{"formula": "Bi2O2Te", "sg": "I4/mmm", "case": "interstitial H", "xc": "an ML model of the study of a defect (r2SCAN, against HSE06's band edges)", "remark": "further charges may be stable", "defect formation energy at mid-gap under the most favorable growth conditions [eV]": 1.2}
{"formula": "(021)-oriented B16Se15S surface", "sg": "Cm", "case": "from the bulk band edges", "xc": "ML-r2SCAN+rVV10", "ionization potential [eV]": 5.5}
{"formula": "BaMg2Bi2", "sg": "P-3m1", "case": "missing Mg atom (V_Mg)", "xc": "ML-DFT-HSE06", "remark": "further charges may be stable", "(0/-) acceptor level above the valence band [eV]": 0.0}
{"formula": "Sc6Ni5Pd", "sg": "Cmmm", "case": "(021) surface", "xc": "ML-DFT-r2SCAN", "electron work function [eV]": 3.2}